Surrogate-model predictions

| Crystal | Symmetry | System | Theory | Result |
|---|---|---|---|---|
| ferroelectric orthorhombic HfO2 | - | Li in place of one Hf atom paired with a vacancy on the O site | ML-predicted HSE06 | defect-pair binding energy for Li_Hf(-3) + v_O(+2) → Li_Hf–v_O(-1) 2.41 eV |
| α-Al2O3 | R-3c | Mn on Al's site next to interstitial Al | surrogate HSE06 | binding energy evaluated at the conduction band's bottom 2.1 eV |
| 3C-SiC | F-43m | Ga on Si's site next to Re on C's site | ML-HSE06 | energy released by the reaction Ga_Si(-1) + Re_C(+1) → Ga_Si–Re_C(0) 1.08 eV |